# Estimates from a network trained on simulations for real and hypothetical materials

According to ML-r²SCAN+rVV10 with HSE06 band edges, the molybdenum(110)/1L-HfS₂ junction (remark: this method failed a lab check) has an electron barrier of 0.41 eV.